Estimated by a model fitted to DFT

When Cl substituting for O paired with a Nb_Ga substitution in β-Ga2O3 is calculated with estimated HSE06, the binding energy (positive if they attract) (Cl_O(+1) + Nb_Ga(0) → Cl_O–Nb_Ga(+1)) is -0.03 eV. When a complex of Cd on the Si site and N in place of one Si atom in 4H-SiC is calculated with estimated HSE06 (remark: shallow levels aren't counted), the thermodynamic 0/-1 level above the valence band is 0.91 eV. When a complex of substitutional As on the N site and Zr on the Al sublattice at nearest-neighbour separation in wurtzite AlN is calculated with surrogate HSE06, the complex binding energy for total charge +3 is -0.68 eV. When B on the Si site next to Na in place of one Si atom in α-quartz SiO2 is calculated with estimated HSE06, the binding energy for B_Si(0) + Na_Si(0) → B_Si–Na_Si(0) is 2.49 eV. We ran ML-HSE06 on a vacancy on the O sublattice paired with a single K atom replacing Hf at nearest-neighbour distance in monoclinic HfO2 (remark: shallow levels aren't counted) and found that its position of the +2/+1 level above the VBM is 0.53 eV. We ran surrogate HSE06 on Be at an Al site next to the Al vacancy in alpha-Al2O3 (remark: shallow levels aren't counted) and found that its transition level for +2/+1 relative to the VBM is 0.7 eV. We ran ML-estimated HSE06 on Ba replacing a Zr atom next to a Cl_O substitution in monoclinic ZrO2 in P21/c and found that its binding energy (positive if they attract) (Ba_Zr(0) + Cl_O(+3) → Ba_Zr–Cl_O(+3)) is 1.27 eV. We ran ML-predicted HSE06 on the nearest-neighbour pair of F on the P sublattice and Ga on the P sublattice in cubic InP in F-43m and found that its binding energy of the +1 complex is 1.01 eV. We ran ML-HSE06 on an extra, interstitial Mn atom beside substitutional C on the Si sublattice in diamond cubic Si in Fd-3m and found that its neutral complex dissociation energy is 0.19 eV. When S atom at an interstitial site, q = -2 in GaN (wurtzite) is calculated with ML-estimated HSE06, the migration barrier is 1.26 eV.